Surrogate-model predictions

tungstenite (WS2) (space group P63/mmc), complex of an Al atom occupying a W site and Li substituting for W by estimated HSE06 -> fixed-charge binding energy (q = -2) 0.53 eV
α-Al2O3, C on Al's site next to S on O's site by surrogate HSE06 -> fixed-charge binding energy (q = +3) 1.8 eV
Hf0.5Zr0.5O2 in hafnia's polar orthorhombic form, with Hf and Zr in alternate (001) planes, Ti occupying one Hf site directly beside Fe occupying one Hf site by ML-HSE06 -> binding energy (positive if they attract) (Fe_Hf(+1) + Ti_Hf(+1) → Fe_Hf–Ti_Hf(+2)) 0.06 eV
monoclinic HfO2 (space group P21/c), Mg_Hf substitution next to Re on the Hf site by ML-predicted HSE06 -> pair binding energy at total charge +3 0.27 eV
silicon, Co atom at an interstitial site next to an extra, interstitial Fe atom by ML-HSE06 -> complex binding energy with E_F at mid-gap 0.12 eV
wurtzite AlN (space group P63mc), Li replacing an Al atom next to an O atom at an interstitial site by surrogate HSE06 -> neutral-state association energy 1.67 eV
quartz (SiO2) (space group P3221), complex of a Cu_Si substitution and a copper atom at an interstitial site by ML-estimated HSE06 -> binding energy (positive if they attract) (Fermi level at the valence band's top) 1.43 eV
hexagonal BN, Al on B's site next to Re on B's site by ML-predicted HSE06 -> binding energy of the pair in charge state -2 0.96 eV
wurtzite GaN (space group P63mc), Li on Ga's site next to a vacancy of Ga by surrogate HSE06 -> equilibrium binding energy at the conduction band's bottom -2.25 eV
beta-gallium oxide, Li-for-Ga substitution adjacent to a vanadium interstitial defect by ML-predicted HSE06 -> E_b (Fermi level in the middle of the gap, positive means attraction) 3.48 eV
crystalline InGaZnO4, with Ga and Zn ordered in rows, Si_In-O_i pair by ML-HSE06 -> complex binding energy with E_F at the valence band's top 0.12 eV
rutile SnO2 (space group P42/mnm), calcium on the tin site beside substitutional arsenic on the oxygen sublattice by ML-estimated HSE06 -> association energy for As_O(+3) + Ca_Sn(0) → As_O–Ca_Sn(+3) 4.92 eV
HfSiO4 (space group I41/amd), Be occupying one Si site as a nearest neighbour of Ti on the Hf sublattice by ML-HSE06 -> binding energy (positive if they attract) (Be_Si(0) + Ti_Hf(0) → Be_Si–Ti_Hf(0)) 0.44 eV
monoclinic ZrO2 (space group P21/c), nearest-neighbor pair of In replacing a Zr atom and C replacing an O atom by ML-HSE06 -> binding energy (positive if they attract) (C_O(+2) + In_Zr(-1) → C_O–In_Zr(+1)) 1.04 eV
zinc-blende GaAs (space group F-43m), Al on Ga's site next to Ba on Ga's site by ML-HSE06 -> binding energy for E_F pinned at mid-gap 0.11 eV
bromellite (BeO), Sc on Be's site next to Se on O's site by surrogate HSE06 -> pair binding energy (Sc_Be(-1) + Se_O(0) → Sc_Be–Se_O(-1)) 1.43 eV
zinc-blende InP (space group F-43m), Sc on the In site beside Cd in place of one In atom by ML-predicted HSE06 -> binding energy of the -1 complex 0.01 eV
SiGe, ordered as zinc blende (the real alloy is random), nearest-neighbor pair of a Co_i interstitial and Ga in place of one Ge atom by ML-estimated HSE06 -> binding energy (positive if they attract) (Ga_Ge(-1) + Co_i(+1) → Ga_Ge–Co_i(0)) 0.51 eV
4H-SiC, Se_C-Se_C pair by ML-predicted HSE06 -> energy gain upon Se_C(+2) + Se_C(+2) → Se_C–Se_C(+4) -1.73 eV
bixbyite In2O3, Mo on In's site next to W on In's site by surrogate HSE06 -> defect-pair binding energy for Mo_In(+3) + W_In(+3) → Mo_In–W_In(+6) -2.61 eV
cubic diamond (C), Cl_i-Cu_i pair by ML-estimated HSE06 -> defect-pair binding energy for Cl_i(+1) + Cu_i(+1) → Cl_i–Cu_i(+2) -0.32 eV
zinc-blende GaP (space group F-43m), Zr substituting for Ga beside Be in place of one Ga atom by estimated HSE06 -> neutral-state association energy 2.27 eV
bulk 2H-MoS2, Hf at a site normally held by Mo and substitutional C on the S site on neighbouring sites by estimated HSE06 -> binding energy evaluated at the valence band's top 0.6 eV
bulk 2H-WSe2, single O interstitial adjacent to the F_Se substitutional defect by surrogate HSE06 -> binding energy of the pair in charge state +1 0.67 eV
beta-Si3N4 (space group P63/m), Fe_i-K_i pair by ML-HSE06 -> neutral complex dissociation energy 1.16 eV
zinc-blende AlAs (space group F-43m), nearest-neighbor pair of sodium replacing an aluminum atom and beryllium substituting for aluminum by surrogate HSE06 -> binding energy (positive if they attract) (between neutral defects) 0.43 eV
wurtzite ZnO, N-on-O substitution immediately neighbouring an extra Mn atom between lattice sites by estimated HSE06 -> binding energy (positive if they attract) (N_O(0) + Mn_i(+3) → N_O–Mn_i(+3)) 1.86 eV
In0.5Ga0.5As, with In and Ga in alternate (001) planes (the real alloy is mostly random), one Ta atom in place of a host In atom and F on the As sublattice side by side by ML-estimated HSE06 -> binding energy with pair and constituents neutral 0.72 eV
rhombohedral LaAlO3 (space group R-3c), carbon atom occupying an oxygen site next to an iron interstitial by surrogate HSE06 -> binding energy (positive if they attract) (C_O(0) + Fe_i(+1) → C_O–Fe_i(+1)) 1.42 eV
alpha-SnO, Ti in place of one Sn atom paired with Y substituting for Sn by estimated HSE06 -> binding energy when E_F lies at the valence band's top 0.03 eV
zircon, ZrSiO4, Be interstitial as a nearest neighbour of Mg substituting for Zr by ML-predicted HSE06 -> pair binding energy for a Fermi level at mid-gap 2.44 eV
zinc-blende CdTe, 1NN complex of one W atom in place of a host Cd atom with one C atom in place of a host Te atom by ML-estimated HSE06 -> complex binding energy with E_F at the valence band's top 0.67 eV